ML estimates for possibly hypothetical materials (not simulated directly):

compound; functional; remark; result
In0.5Al0.5As0.0625P0.9375/In0.5Ga0.5As on Al0.9375Ga0.0625As(001); ML-HSE06 + spin-orbit coupling; this method failed a lab check; valence-band edge of In0.5Al0.5As0.0625P0.9375 above that of In0.5Ga0.5As -0.87 eV
In0.625Al0.25Ga0.125As/Al0.4375Ga0.5625As0.1875Sb0.8125 interface, (001) orientation, at the in-plane lattice constant of InP; ML-HSE06 + spin-orbit coupling; this method failed a lab check; valence-band edge of In0.625Al0.25Ga0.125As above that of Al0.4375Ga0.5625As0.1875Sb0.8125 -0.65 eV